Estimates for ideal, clean interfaces

Calculations on B$_{27}$-TiB(001) grown on hexagonal YGa$_{2}$(11-20) with ML-predicted r2SCAN+rVV10 yield a work of separation of 3.06 J/m².